InLaO₂ (Amm2, no. 38) by ML-r2SCAN+rVV10 shifted to the HSE06 gap => direct absorption at 589 nm 14.7 per μm
YZrAsS5 (P3) by ML-r2SCAN+rVV10 shifted to the HSE06 gap => direct absorption at 589 nm 0.1 per μm
brucite-type FeO₂H₂ by ML-r2SCAN+rVV10 shifted to the HSE06 gap => direct absorption at 589 nm 0.0 per μm
VMnLiF₆ (P4₂nm, no. 102) by ML-r2SCAN+U shifted to the HSE06 gap => direct absorption at 589 nm 0.0 per μm
MnRh2O4 (C2/m) by ML-r2SCAN+U shifted to the HSE06 gap => direct absorption at 589 nm 0.0 per μm
SnMnSr₂Te₄ (P2/m, no. 10) by ML-r2SCAN+rVV10 shifted to the HSE06 gap => direct absorption at 589 nm 1.9 per μm
Zr₆TlCI₁₄ (Cmce, no. 64) by ML-r2SCAN+rVV10 shifted to the HSE06 gap => direct absorption at 589 nm 6.4 per μm
Os₂BaLi₂O₇ (I4/mmm, no. 139) by ML-r2SCAN shifted to the HSE06 gap => direct absorption at 589 nm 0.1 per μm
LiCu₄O₉P₂Br (P2₁/c, no. 14) by ML-r2SCAN shifted to the HSE06 gap => direct absorption at 589 nm 0.0 per μm
YAtCl2 (C2/m) by ML-r2SCAN+rVV10 shifted to the HSE06 gap => direct absorption at 589 nm 0.0 per μm
Fr2YP2S7 (I212121) by ML-r2SCAN+rVV10 shifted to the HSE06 gap => direct absorption at 589 nm 0.0 per μm
NbHI₆ (P-1, no. 2) by ML-r2SCAN+rVV10 shifted to the HSE06 gap => direct absorption at 589 nm 23.7 per μm